Estimates, from a fitted model

For each compound: ML-estimated elastic stiffness c_33 [GPa]; ML-estimated volume per atom [Å^3]; ML-estimated melting point T_m [K]
Cr1.88La0.12O3 (#167), 352, 9.89, 2369
Ho0.85Tm0.15Ni2B2C, 284, 10.82, 2023
Cs3NaCr2O8, 52, 19.13, 1105
F2, 11.0, 15.15, 78.0
BaBrCl0.25F0.75, 51, 26.7, 1184
SrBrCl, 56, 28.6, 1027
Ru3Si2, 385, 13.06, 1971
Cs2MgO2, 66, 22.2, 1139
Cu1.07Te0.75S0.25, 56, 20.5, 1007
MgAg2F4, 108, 13.19, 935
Cr2H3NaO8, 50, 12.00, 640
Mg0.063Zr0.0611Ti0.0019Al0.874N, 326, 10.82, 2272
HoNi2Fe2C, 251, 12.71, 1540
PtF2, 153, 13.64, 1049
Tb3Pr, 67, 32.2, 1376
YbNi2B2Ir, 346, 11.62, 1709
Cs0.75Rb0.25LiSe, 30.9, 28.7, 1066
YNi2S2C (#139), 218, 14.46, 1429
YbVSiO6, 245, 11.72, 1855
Mg0.035Zr0.0088Nb0.0263Al0.93N, 337, 10.66, 2456